Within ML-r²SCAN, triclinic LuNbO4 in #1 (at 300 K) is found to have a frequency below which heat is carried (50%) of 54.5 cm-1.
Within ML-r²SCAN+rVV10, rhombohedral AsCa6NP2 in #148 (at 300 K) is found to have a frequency below which heat is carried (50%) of 49.1 cm-1.
Within ML-r²SCAN+U+rVV10, hexagonal Br9Cr2Rb3 in #194 (at 300 K) is found to have a frequency below which heat is carried (50%) of 22.5 cm-1.
hexagonal Cl7Nb3S in #174 (at 300 K) was studied in ML-r²SCAN+rVV10, where its frequency below which heat is carried (50%) equals 44.0 cm-1.
Within ML-r²SCAN, trigonal Lu2O12W3 in #143 (at 300 K) is found to have a frequency below which heat is carried (50%) of 31.9 cm-1.
Within ML-r²SCAN, La2CuThO6 in P4/mmm (at 300 K) is found to have a frequency below which heat is carried (50%) of 73.9 cm-1.
Within ML-r²SCAN, trigonal Ga3NbO14Si2Sr3 in #150 (at 300 K) is found to have a frequency below which heat is carried (50%) of 54.4 cm-1.
Within ML-r²SCAN, Sr2RhRuO6 in R-3 (at 300 K) is found to have a frequency below which heat is carried (50%) of 105 cm-1.
trigonal CeLi2N2 in #164 (at 300 K) was studied in ML-r²SCAN, where its frequency below which heat is carried (50%) equals 76.1 cm-1.
AgVO2 in C2/m (at 300 K) was studied in ML-r²SCAN+U, where its frequency below which heat is carried (50%) equals 109 cm-1.
Within ML-r²SCAN, MnScInS4 in Imma (at 300 K) is found to have a frequency below which heat is carried (50%) of 38.0 cm-1.
Within ML-r²SCAN+U, hexagonal NiO9Sb2Sr3 in #194 (at 300 K) is found to have a frequency below which heat is carried (50%) of 87.0 cm-1.